## rhombohedral Zr4CoOs3 [R-3m]
ML-DFT (r2SCAN) results
compression modulus: 196 GPa

## trigonal LiSrNiF6 [P-31c]
ML-r2SCAN+U results
remark: without LO-TO splitting
highest-frequency Γ mode without LO–TO splitting: 571 cm⁻¹

## (110)-oriented tetragonal NaSn2Te3 surface [P4/mmm]
ML-r2SCAN+rVV10 results
vacuum work function: 4.59 eV

## orthorhombic Y3Hf7Sn2Au9 [Pmmm]
ML-DFT (r2SCAN) results
ΔE_f: -0.65 eV/atom